K2Sn2Se3 in P213
functional: ML-HSE06
predicted bandgap: 2.2 eV

Cu(111) on Si-ended Mo3Si(110) (A15 structure)
functional: ML-r²SCAN+rVV10
remark: this method failed a lab check
interfacial cleavage energy: 3.2 J/m^2